Machine-learning estimates, not calculations

[surrogate r2SCAN+rVV10] Fd-3m LaPt2(111) on Pm-3m ScRh3(111): work of separation W_sep = 3.78 J/m^2
[surrogate r2SCAN+rVV10] hexagonal TiB₂(101̄1)/hexagonal ScB₂(0001) junction: work of separation W_sep = 4.71 J/m^2
[surrogate r2SCAN+rVV10] P41212 SiO2(001) on Fd-3m Gd2Ti2O7(100): work of separation W_sep = 1.97 J/m^2
[surrogate r2SCAN+rVV10] cubic TmMg(110)/cubic Nb₃Sn(110) junction: work of separation W_sep = 3.11 J/m^2
[surrogate r2SCAN+rVV10] trigonal Nd₂O₂Se(011̄1)/tetragonal Pb₂ZrTiO₆(110) [perovskite (100)] junction: work of separation W_sep = 1.5 J/m^2
[surrogate r2SCAN+rVV10] cubic SrF₂(110)/HfO₂(110) (Pca2₁) junction: work of separation W_sep = 1.3 J/m^2
[surrogate r2SCAN+rVV10] rhombohedral B₁₃C₂(0001)/orthorhombic Pd₃B(010) junction: work of separation W_sep = 3.54 J/m^2
[surrogate r2SCAN+rVV10] rhombohedral AlF₃(0001)/rhombohedral KNdTe₂(0001) junction: work of separation W_sep = 0.63 J/m^2